# Surrogate-model predictions for possibly hypothetical materials (not calculations)

Q: What does ML-r2SCAN shifted to the HSE06 gap give for MgZnSnBr4F4 in P3m1?
A: The threshold energy for direct absorption of 1 per micrometer is 3.14 eV.